{"compound": "intermetallic PtPd₂Au₂", "space_group": "P1̄, #2", "method": "ML-hybrid DFT (HSE06)", "estimated band-gap energy [eV]": 0.00}
{"compound": "Li(110) on BaO(001)", "method": "ML-r2SCAN+rVV10", "remark": "this method failed a lab check", "ideal work of separation [J/m2]": 0.70}
{"compound": "Os(0001) on ZnO(112̄0)", "method": "ML-r2SCAN+rVV10 with HSE06 band edges", "Schottky barrier height for electrons [eV]": 0.21}
{"compound": "ordered ZnTe₀.₂₅Se₀.₇₅", "space_group": "R3m, #160", "system": "antisite Zn on the Te sublattice (Zn_Te), under the most favorable growth conditions for the defect", "method": "ML-r2SCAN with HSE06 band edges", "remark": "further charges may be stable", "defect formation energy at mid-gap [eV]": 2.04}